# ML estimates for possibly hypothetical materials (not simulated directly)

- orthorhombic Sn2Ga6BaTe12 in Pmc2_1, orthorhombic: ML-r2SCAN+rVV10 shifted to the HSE06 gap direct contribution to the absorption coefficient at 589 nm 6.4 per μm
- monoclinic Ni2Zr4O5 in P2/m, monoclinic: ML-r2SCAN meta-GGA (remark: probably metallic, and in good metals electrons carry most of the heat) minimum lattice thermal conductivity 1.37 W/mK
- NaCl(100)/CuBSe2(101): ML-r2SCAN+rVV10 interface dipole (ID) -1.17 eV
- tetragonal Sn2BeMgAs4 in I-4, tetragonal, Al(Sn), in the growth that favours it most: ML-r2SCAN+rVV10 with HSE06 band edges (remark: further charges may be stable) formation energy at the VBM for charge state 0 0.80 eV
- MgBeTeS in R3m: ML-r2SCAN+rVV10 shifted to the HSE06 gap refractive index at 589 nm (E ⊥ c) 2.43
- monoclinic V3U2C4 in C2/m, monoclinic: ML-r2SCAN meta-GGA absorption cross section per unit volume of a small sphere in water from 400 to 700 nm 13.5 μm²/μm³
- hexagonal RuY6Sb2 in P-62m, hexagonal: ML-r2SCAN+rVV10 D_calc 5.96 g/cm3
- monoclinic Bi2CaSiO6 in P2_1, monoclinic: ML-r2SCAN shifted to the HSE06 gap refractive index for 589 nm light polarised parallel to the c-axis 2.09
- tetragonal Bi2Ca5O2 in P4/mmm, tetragonal: ML-r2SCAN+rVV10 and r2SCAN polaron-renormalised hole mass 0.319 m0
- monoclinic Au2MoTi in P2_1/c, monoclinic: ML-r2SCAN meta-GGA estimated E_g^SOC 0.00 eV
- Ga3FeCo4Si3Pd9 in Cm: ML-r2SCAN meta-GGA largest principal plasma frequency 4.02 eV
- orthorhombic InMgO2 in Pnnm, orthorhombic: ML-PBEsol+U Δn 0.549